Estimated by a model fitted to DFT

Compound & Space group & System & Theory & Result \\
\hline
SiGe, ordered as zinc blende (the real alloy is random) & - & V_Si vacancy next to a Cu interstitial & ML-predicted HSE06 & binding energy (Fermi level at mid-gap) 1.44 eV \\
wurtzite AlN & P63mc & Ga_Al-K_i pair & ML-estimated HSE06 & fixed-charge binding energy (q = -1) 0.73 eV \\
hexagonal La2O3 & - & complex of one P atom in place of a host O atom and the Ga-on-La substitution at nearest-neighbour separation & estimated HSE06 & complex binding energy, Ga_La(0) + P_O(+3) → Ga_La–P_O(+3) 1.87 eV \\
4H-carborundum & - & pair made of a substitutional Hf impurity at the Si site and a substitutional vanadium impurity at the Si site & estimated hybrid DFT (HSE06) & association energy (Hf$_\text{Si}^{0}$ + vanadium$_\text{Si}^{+1}$ → (Hf$_\text{Si}$-vanadium$_\text{Si}$)$^{+1}$, > 0 is attractive) 0.25 eV \\
monoclinic ZrO2 & P21/c & Cu_Zr-F_O complex & estimated HSE06 & charge-conserving binding energy for Cu_Zr(+1) + F_O(+1) → Cu_Zr–F_O(+2) 0.15 eV \\
Cu2O & Pn-3m & F at a site normally held by O paired with the Li_Cu substitutional defect at nearest-neighbour distance & ML-predicted HSE06 & binding energy associated with F_O(0) + Li_Cu(0) → F_O–Li_Cu(0) 0.26 eV \\
cubic Sc2O3 & Ia-3 & nearest-neighbor pair of a Cu interstitial and N in place of one O atom & ML-predicted HSE06 & binding energy (positive if they attract) (N_O(-1) + Cu_i(+2) → N_O–Cu_i(+1)) 1.29 eV \\
α-Al2O3 & - & Cr at an interstitial site in the first coordination shell of F substituting for O & estimated HSE06 & binding energy of the complex formed via F_O(+1) + Cr_i(+3) → F_O–Cr_i(+4) -1.12 eV \\
zinc-blende GaAs & - & H interstitial and an interstitial H atom on neighbouring sites & ML-HSE06 & stabilization energy of the pair in H_i(-1) + H_i(+1) → H_i–H_i(0) 1.89 eV \\
zinc-blende CdTe & - & nearest-neighbour configuration of a single Mn atom replacing Cd and Cd at a site normally held by Te & estimated HSE06 & binding energy, neutral complex from neutral partners 0.91 eV \\
zinc-blende ZnS & - & Fe atom at an interstitial site beside Zn replacing a S atom & ML-HSE06 & pair binding energy at total charge -1 1.18 eV \\
diamond cubic silicon & - & substitutional Sb atom neighboring vanadium in an interstitial position & ML-HSE06 & binding energy E_b for Sb_Si⁺ + vanadium_i⁰ -> (Sb_Si-vanadium_i)⁺ (isolated defects minus complex) 0.15 eV \\